Ca₂SSi in Amm2, no. 38 / ML-DFT (r2SCAN) / reflectivity (550 nm): 30.6 %
LaPtZnBi2 in P4/nmm / ML-r2SCAN+rVV10 / reflectivity (550 nm): 54.8 %
AuInNi in P4/nmm, no. 129 / ML-DFT (r2SCAN) / reflectivity (550 nm): 56.6 %
CoSi₃Y₂ in P6/mmm, no. 191 / ML-DFT (r2SCAN) / reflectivity (550 nm): 47.3 %